Properties predicted by machine learning

When monolayer phosphorene on Ru(0001) is calculated with ML-r²SCAN+rVV10, the unrelaxed work of separation W_sep is 3.80 J/m2.
When the Ta2Se/single-layer HfSe2 junction is calculated with ML-r²SCAN+rVV10, the unrelaxed work of separation W_sep is 0.38 J/m2.
When the Ag (111)/single-layer WSSe (Se side down) junction is calculated with ML-r²SCAN+rVV10, the unrelaxed work of separation W_sep is 0.61 J/m2.
When the Pd (100)/single-layer BiOBr junction is calculated with ML-r²SCAN+rVV10, the unrelaxed work of separation W_sep is 0.80 J/m2.
When the Mo (111)/single-layer GaS junction is calculated with ML-r²SCAN+rVV10, the unrelaxed work of separation W_sep is 2.59 J/m2.
We ran ML-r²SCAN+rVV10 on monolayer TiS3 on Al(110) and found that its unrelaxed work of separation W_sep is 2.09 J/m2.
When the HfSiS/single-layer BiOBr junction is calculated with ML-r²SCAN+rVV10, the unrelaxed work of separation W_sep is 0.23 J/m2.
When monolayer GaS on TaN(100) is calculated with ML-r²SCAN+rVV10, the unrelaxed work of separation W_sep is 2.09 J/m2.